Estimated by a model fitted to DFT

Mo<sub>3</sub>Ga(110) (Pm-3n) covered by Zr(0001) (P6<sub>3</sub>/mmc); ML-estimated r2SCAN+rVV10; work of separation 4.45 J/m²
Ra(100) (Im-3m) covered by TiN(100) (Fm-3m); ML-estimated r2SCAN+rVV10; work of separation 0.67 J/m²
BaF<sub>2</sub>(111) (Fm-3m) covered by CuAl<sub>2</sub>(110) (I4/mcm); ML-estimated r2SCAN+rVV10 (remark: this method failed a lab check: work of separation); work of separation 0.61 J/m²
HfH<sub>2</sub>(101) (I4/mmm) covered by VN(100) (Fm-3m); ML-estimated r2SCAN+rVV10; work of separation 2.54 J/m²
C2/c Nb2O5(100) on Cmcm Ta3N5(001); ML-estimated r2SCAN+rVV10; work of separation 1.42 J/m²
Ir<sub>2</sub>P(111) (Fm-3m) covered by Ir(110) (Fm-3m); ML-estimated r2SCAN+rVV10; work of separation 4.41 J/m²
Pm-3m ScPt(110) on Fd-3m LuRh2(111); ML-estimated r2SCAN+rVV10; work of separation 3.58 J/m²
Bi<sub>2</sub>O<sub>2</sub>Se(112) (I4/mmm) covered by InSe(0001) (P6<sub>3</sub>/mmc); ML-estimated r2SCAN+rVV10; work of separation 0.32 J/m²
WC(10-10) (P-6m2) covered by In(110) (I4/mmm); ML-estimated r2SCAN+rVV10; work of separation 1.87 J/m²
Fm-3m ThGe(100) on P-3m1 CaO2H2(0001); ML-estimated r2SCAN+rVV10 (remark: this method failed a lab check: work of separation); work of separation 0.58 J/m²
SrAgP(10-10) (P6<sub>3</sub>/mmc) covered by Cu<sub>3</sub>Sn(001) (Pmmn); ML-estimated r2SCAN+rVV10 (remark: this method failed a lab check: work of separation); work of separation 1.18 J/m²
CuI(0001)B (P6<sub>3</sub>mc) covered by Co<sub>2</sub>MnSn(111) (Fm-3m); ML-estimated r2SCAN+rVV10 (remark: this method failed a lab check: work of separation); work of separation 1.62 J/m²
BN(110) (F-43m) covered by BaPbO<sub>3</sub>(001) (Imma); ML-estimated r2SCAN+rVV10; work of separation 2.41 J/m²
P4/mmm NbIr(100) on Fm-3m VH2(110); ML-estimated r2SCAN+rVV10; work of separation 3.71 J/m²
NbGa<sub>3</sub>(112) (I4/mmm) covered by LaTe(100) (Fm-3m); ML-estimated r2SCAN+rVV10; work of separation 1.49 J/m²
ZnRh<sub>2</sub>O<sub>4</sub>(100) (Fd-3m) covered by Cu<sub>3</sub>Au(100) (Pm-3m); ML-estimated r2SCAN+rVV10 (remark: this method failed a lab check: work of separation); work of separation 2.46 J/m²